# Output of a DFT surrogate for real and hypothetical materials (not simulated directly)

formula  symmetry  case  functional  remark  result
ordered DyEr3Te1.5Se0.5S10  P1  erbium antisite on the tellurium site  ML-r2SCAN with HSE06 band edges  further charges may be stable; 4f levels left out  transition level above valence band (0/-1) 0.43 eV
a-Zr0.46Si0.11N0.08H0.35 (1.704 g/cc)  -  -  ML-r2SCAN+rVV10  a learned potential made the glass  Young's modulus 97 GPa
Cs2RbSb4Ir2O11  P4/mmm  (1 0 2) surface plane  ML-r2SCAN  -  surface energy 0.42 J/m2
K2Cr2O7  C2/c  -  ML-r2SCAN  -  electronic permittivity by r2SCAN 2.82
LuAsS3  P-31m  -  ML-PBEsol+U  -  electronic permittivity 7.87
InxGa1−xN (x = 0.25)/In0.125Al0.375Ga0.5N heterojunction, coherently strained to (0001)-oriented GaN  -  -  ML-HSE06 with spin–orbit coupling  this method failed a lab check  electron barrier from the first layer into the second 0.73 eV
Sr2(Se2O5)(SeO3)  P-1  S on O's site, in the growth that favours it most  ML-r2SCAN with HSE06 band edges  further charges may be stable  formation energy with Fermi level in mid gap 4.08 eV
In0.3125Al0.6875As0.9375P0.0625/InxAl1−xP (x = 0.625) heterojunction, coherently strained to (001)-oriented GaAs0.9375Sb0.0625  -  -  ML-HSE06 with spin–orbit coupling  this method failed a lab check  electron barrier from the first layer into the second 0.02 eV
ordered Cs1.5Rb0.5AgBr7  I4/mmm  -  ML-r2SCAN+rVV10  -  energy of formation -0.96 eV/atom
a-SiAlOxNy (Si:Al = 95:5, O:N = 60:40)  -  -  ML-r2SCAN  a learned potential made the glass  static dielectric constant 5.81
Na2RhH2F8  P-1  -  ML-r2SCAN  -  hole mass 19.4 m_e
Pt11InGe24  P2/m  (101) surface  ML-r2SCAN  -  surface energy 0.96 J/m2
LiAgSb2Se4  P21/m  -  ML-r2SCAN  -  energy of formation -0.45 eV/atom
MnBe3Te4  P-43m  neutral Te-site vacancy (V(Te)), Te-rich  ML-r2SCAN+rVV10  -  defect formation energy 4.03 eV
a-SiMgTaOxNy (Si:Mg:Ta = 82:14:4, O:N = 61:39)  -  -  ML-r2SCAN  a learned potential made the glass  formation energy -2.10 eV/atom
amorphous Si17Te70Se13  -  -  ML-r2SCAN+rVV10  a learned potential made the glass  density 4.88 g/cm³
amorphous Hf16Al13.9Ta4.9O65.2  -  -  ML-r2SCAN  a learned potential made the glass  static dielectric constant 15.1
a-SiSrOxNy (Si:Sr = 76:24, O:N = 71:29)  -  -  ML-r2SCAN  a learned potential made the glass  formation energy -2.43 eV/atom
interface between Co3Nb and HfSiO4  -  -  ML-r2SCAN  a learned potential made the glass; this method failed a lab check  effective work function 4.30 eV
Fr6ScSb3  P21/m  neutral Sb-site vacancy (V(Sb)), Sb-rich  ML-r2SCAN+rVV10  -  defect formation energy 3.04 eV
Y2BiZn16  R3m  -  ML-r2SCAN  -  shear modulus 51 GPa
HgBr2 homobilayer  -  -  ML-r2SCAN+rVV10  this method failed a lab check  work of separation 0.234 J/m²
NaCuZrS3  Cmcm  Al substituting for Zr (Al(Zr)), in the growth that favours it most  ML-r2SCAN with HSE06 band edges  further charges may be stable  formation energy with Fermi level in mid gap 0.87 eV
SrSO3  P21/m  -  ML-r2SCAN, averaged at 300 K, over all directions  -  mean hole mass 2.31 mₑ